Estimated by a model fitted to DFT

Q: What does ML-r2SCAN+rVV10 give for PaN(100) on top of Zr5Te6(11-20)?
A: The work of separation is 2.07 J/m².

Q: What does ML-r2SCAN+rVV10 give for Pm-3m LaB6(111) on Fm-3m Co(100)?
A: The work of separation is 2.72 J/m².

Q: What does ML-r2SCAN+rVV10 give for Zr3GeO8(103) on top of Pr2O2S(01-11)?
A: The work of separation is 1.47 J/m².

Q: What does ML-r2SCAN+rVV10 give for LaSb(100) on top of V3Ge(100)?
A: The work of separation is 2.52 J/m².

Q: What does ML-r2SCAN+rVV10 give for TaC(100) on top of AlGaAs2(100) [zincblende (110)] (remark: this method failed a lab check: work of separation)?
A: The work of separation is 1.02 J/m².

Task: estimate the ML-r2SCAN+rVV10 result for Cr2AlC(10-10) on top of MoP(0001).
Answer: work of separation 3.22 J/m²

Q: What does ML-r2SCAN+rVV10 give for BaNb4O6(001) on top of Tm(0001)?
A: The work of separation is 2.94 J/m².

Task: estimate the ML-r2SCAN+rVV10 result for TiO2(101) [I4_1/amd] on top of CaPtO3(110).
Answer: work of separation 1.94 J/m²